Machine-learning estimates, not calculations

Within surrogate HSE06, interstitial nitrogen beside silicon substituting for germanium in diamond-cubic Ge (Fd-3m) is found to have a defect-pair binding energy for Si_Ge(0) + N_i(+1) → Si_Ge–N_i(+1) of 0.5 eV.

Within ML-estimated HSE06, a nearest-neighbor pair of the nitrogen vacancy and potassium on the gallium site in wurtzite GaN (P63mc) is found to have a binding energy, neutral complex from neutral partners of 4.78 eV.